# Machine-learning estimates for materials that may not exist

When a cobalt dopant on a gallium site (Co_Ga) in zinc gallate (ZnGa2O4) (space group Fd-3m) is calculated with ML-r2SCAN with HSE06 band edges (remark: further charges may be stable), the transition level above valence band (0/-1) is 3.12 eV.
When Li2YAg2Te4 (space group P-3m1) is calculated with ML-r2SCAN+D4, the formation energy is -0.85 eV/atom.
When TiMo6Rh (space group Im-3m) is calculated with ML-r²SCAN, the shear modulus is 108 GPa.
We ran an ML model of a dielectric-dependent hybrid + SOC on the interface of β-Al0.5In0.5GaO3 with β-Al0.75In0.25GaO3 (substrate: β-Al0.5In0.5GaO3(001)) (remark: this method failed a lab check) and found that its electron barrier from the first layer into the second is 0.38 eV.
When the interface of GaAsSb (Sb content 31.25%) with GaAsP (P content 62.5%) (substrate: AlAs0.875P0.125(001)) is calculated with ML-HSE06 + SOC (remark: this method failed a lab check), the hole barrier from the first layer into the second is 0.67 eV.
When Pnma Sb2S3(100) on Pnma CaTiO3(100) is calculated with ML-r2SCAN+rVV10 with HSE06 band edges, the valence offset (film less substrate) is 1.92 eV.
When the interface of InAlAs (In content 43.75%) with InGaP (In content 31.25%) (substrate: In0.125Al0.875As(001)) is calculated with ML-HSE06 + SOC (remark: this method failed a lab check), the hole barrier from the first layer into the second is 0.12 eV.
We ran ML-r2SCAN with HSE06's shift on non-crystalline Te80Zn20 (remark: a learned potential made the glass; this method failed a lab check) and found that its estimated Tauc gap is 0.68 eV.